Surrogate-model predictions

| formula | symmetry | system | method | remark | result |
|---|---|---|---|---|---|
| diamond cubic Si | Fd-3m | Au substituting for Si paired with substitutional Pt on the Si sublattice | ML-HSE06 | - | pair binding energy at total charge +1 1.4 eV |
| rutile TiO2 | - | first-neighbour pair formed by one Na atom in place of a host Ti atom and a single Cu interstitial | ML-HSE06 | shallow levels aren't counted | transition level above valence band (+1/-1) 0.71 eV |
| β-Si3N4 | - | first-neighbour pair formed by substitutional Sr on the Si site and Zr on the Si sublattice | ML-HSE06 | - | Fermi-level-dependent binding energy at the conduction band's bottom -1.64 eV |
| 4H-SiC | - | F at a C site next to Te substituting for C | ML-HSE06 | - | energy released by the reaction F_C(+1) + Te_C(0) → F_C–Te_C(+1) 1.63 eV |
| GaN | P63mc | Nb migration by the vacancy mechanism, wurtzite, on Ga's site, paired with a vacancy of Ga, charge -2 | surrogate HSE06 | - | long-range migration barrier 2.58 eV |
| cuprite Cu2O | - | Be on Cu's site next to Ge on Cu's site | ML-HSE06 | shallow levels aren't counted | thermodynamic +1/0 level above the valence band 1.19 eV |
| SiO2 | - | Sb atom at an interstitial site in charge state 0, α-quartz | ML-r2SCAN | - | rate-limiting migration barrier 0.62 eV |
| Hf0.5Zr0.5O2 in hafnia's polar orthorhombic form, with Hf and Zr in alternate (001) planes | - | Ga at a site normally held by O and Si substituting for Hf on neighbouring sites | ML-estimated HSE06 | - | reaction energy gain for Ga_O(+1) + Si_Hf(0) → Ga_O–Si_Hf(+1) 2.41 eV |
| m-HfO2 | - | complex of an extra, interstitial beryllium atom and a N_i interstitial | ML-predicted HSE06 | shallow levels aren't counted | +5/+4 level, VBM-referenced 0.73 eV |
| zinc-blende GaP | - | mobile interstitial Ni [+1] | ML-predicted r2SCAN | - | rate-limiting migration barrier 0.39 eV |
| crystalline InGaZnO4, with Ga and Zn ordered in rows | - | germanium in place of one gallium atom next to a vacant oxygen site | ML-estimated HSE06 | - | stabilization energy of the pair in Ge_Ga(+1) + v_O(0) → Ge_Ga–v_O(+1) 0.27 eV |
| bulk hexagonal BN | - | complex of B substituting for N and Mo on the B site | surrogate HSE06 | - | pair binding energy for a Fermi level at mid-gap 3.61 eV |
| InP | F-43m | +2 state of Se on interstitial sites, zinc-blende | ML-r2SCAN | - | rate-limiting migration barrier 1.2 eV |
| theta-Al2O3 | - | W on Al's site next to interstitial Li | ML-HSE06 | shallow levels aren't counted | distance of the +2/+1 level below the conduction band 2.76 eV |
| 2H-WSe2 | - | Cl_Se-Sr_W pair | ML-estimated HSE06 | shallow levels aren't counted | ε(-1/-2) − E_V 0.85 eV |
| YOF | R-3m | migration of interstitial Si, rhombohedral, charge +4 | ML-estimated r2SCAN | - | migration barrier 2.15 eV |
| ZrO2 | P42/nmc | Sr hopping via vacancies, tetragonal, on Zr's site, paired with a vacancy of Zr, charge -6 | ML-predicted r2SCAN | - | energy barrier for diffusion (excluding formation) 3.12 eV |
| wurtzite AlN | P63mc | P_N-V_N pair | ML-predicted HSE06 | - | binding energy associated with P_N(0) + v_N(+2) → P_N–v_N(+2) 0.45 eV |
| zircon-type ZrSiO4 | - | P occupying one Si site paired with Mg on the Si sublattice at nearest-neighbour distance | ML-predicted HSE06 | shallow levels aren't counted | location of ε(+1/0) above the valence band edge 1.23 eV |
| SiGe, ordered as zinc blende (the real alloy is random) | - | substitutional C on the Si site next to K at a site normally held by Ge | surrogate HSE06 | - | fixed-charge binding energy (q = +1) 1.31 eV |
| rock-salt MgO | - | Sc on the Mg site beside Re substituting for Mg | surrogate HSE06 | shallow levels aren't counted | transition level above valence band (0/-1) 6.32 eV |
| rhombohedral LaAlO3 | - | substitutional Ge on the Al sublattice paired with interstitial Be | ML-predicted HSE06 | - | binding energy for Ge_Al(+1) + Be_i(0) → Ge_Al–Be_i(+1) 0.36 eV |
| bixbyite In2O3 | Ia-3 | lanthanum substituting for indium next to tungsten at an indium site | surrogate HSE06 | - | fixed-charge binding energy (q = +3) 0.19 eV |
| La2O3 | P-3m1 | Li hopping via vacancies, hexagonal, on La's site, paired with a vacancy of La, charge -5 | ML-HSE06 | - | hopping barrier for long-range diffusion 1.06 eV |
| hafnon (HfSiO4) | - | Mg_Hf substitution paired with a C atom at an interstitial site | ML-predicted HSE06 | - | complex binding energy for total charge -1 1.77 eV |
| beta-Ga2O3 | C2/m | Cd on Ga's site next to interstitial Mn | ML-estimated HSE06 | - | binding energy of the complex formed via Cd_Ga(-1) + Mn_i(+3) → Cd_Ga–Mn_i(+2) 1.63 eV |
| rutile SnO2 | - | interstitial Ta atoms, q = +4 | ML-predicted HSE06 | - | rate-limiting migration barrier 1.31 eV |
| ZnTe | - | Te-site C with an adjacent Te vacancy in charge state 0, zinc-blende | ML-predicted r2SCAN | - | migration barrier 1.82 eV |
| AlAs | F-43m | Ru interstitial in charge state +1, zinc-blende | ML-estimated r2SCAN | - | migration enthalpy 0.82 eV |
| fluorite CaF2 | - | nearest-neighbor pair of an O_F substitution and a Cu atom occupying a Ca site | ML-estimated HSE06 | - | association energy for Cu_Ca(-3) + O_F(-1) → Cu_Ca–O_F(-4) -0.67 eV |
| zinc-blende CdTe | - | Br substituting for Te in the first coordination shell of F occupying one Te site | ML-HSE06 | - | binding energy at E_F = the conduction band's bottom 0.59 eV |
| zinc-blende ZnS | F-43m | interstitial vanadium diffusion, 2+ charge state | surrogate DFT (r2SCAN) | - | migration barrier 1.27 eV |